Estimated by a model fitted to DFT

When the As_N-P_Si complex in beta-Si3N4 (P63/m) is calculated with ML-predicted HSE06, the fixed-charge binding energy for As_N(0) + P_Si(+1) → As_N–P_Si(+1) is 0.67 eV.

When I on Te's site next to S on Te's site in zinc-blende CdTe (F-43m) is calculated with ML-HSE06, the binding energy (attraction positive) for I_Te(+1) + S_Te(0) → I_Te–S_Te(+1) is 0.08 eV.

We ran surrogate HSE on interstitial H adjacent to interstitial vanadium in bixbyite indium(III) oxide (No. 206) and found that its E_bind (positive = bound) for (H_i-vanadium_i) (q = +2) from H_i (q = +1) + vanadium_i (q = +1) is -0.08 eV.

When a complex of C replacing an O atom and substitutional Zr on the Be sublattice in wurtzite BeO is calculated with ML-predicted HSE06, the binding energy of the +6 complex is -2.98 eV.

We ran estimated HSE06 on Al on Si's site next to Be on Hf's site in zircon-type HfSiO4 and found that its binding energy (positive if they attract) (Al_Si(-1) + Be_Hf(-1) → Al_Si–Be_Hf(-2)) is 0.29 eV.

We ran estimated HSE06 on the nearest-neighbour pair of the Al-on-Zr substitution and a vacancy on the Zr sublattice in m-ZrO2 and found that its charge-conserving binding energy for Al_Zr(0) + v_Zr(0) → Al_Zr–v_Zr(0) is 1.09 eV.

When a Sn_In substitution paired with a Ti_In substitution in cubic InP (F-43m) is calculated with surrogate HSE06, the neutral binding energy is -0.01 eV.

When one Li atom in an interstitial position directly beside a single C atom replacing O in α-quartz SiO2 (P3221) is calculated with ML-HSE06, the binding energy (positive if they attract) (C_O(0) + Li_i(+1) → C_O–Li_i(+1)) is -0.04 eV.

When the nearest-neighbour pair of Y occupying one Ga site and the Ga monovacancy in wurtzite GaN is calculated with estimated HSE06, the binding energy (positive if they attract) (Y_Ga(0) + v_Ga(+1) → Y_Ga–v_Ga(+1)) is 0.46 eV.

When B on Mg's site next to Ca on Mg's site in rock-salt MgO is calculated with ML-predicted HSE06, the binding energy at E_F = mid-gap is 0.41 eV.

We ran ML-estimated HSE06 on La substituting for Si and the O vacancy side by side in Si2N2O (Cmc21) and found that its pair binding energy (La_Si(-1) + v_O(-1) → La_Si–v_O(-2)) is 0.82 eV.

When the nearest-neighbour configuration of one Ge atom in place of a host W atom and the Sc_W substitutional defect in tungstenite (WS2) (P63/mmc) is calculated with ML-estimated HSE06, the binding energy (positive if they attract) (Ge_W(-1) + Sc_W(-2) → Ge_W–Sc_W(-3)) is -0.68 eV.